These calculated values have been blurred a little, so none is exact

Compound	Space group	Case	Functional	Result
TiO2	P42/mnm	Cl migration by the interstitial mechanism, rutile, charge +1	approximate r2SCAN	kinetic barrier to long-range diffusion (along [0 0 1]) 1.08 eV
β-Ga2O3	-	Ca on Ga's site next to Cl on O's site	approximate HSE06	transition level above valence band (+2/+1) 0.82 eV
baddeleyite (ZrO2)	-	Ta substituting for Zr immediately neighbouring the Ga_Zr substitutional defect	approximate HSE06	transition level below conduction band (0/-1) 0.69 eV
alpha-Al2O3	R-3c	one Zr atom in place of a host Al atom immediately neighbouring one C atom in place of a host Al atom	approximate HSE06	binding energy of the +2 complex 0.19 eV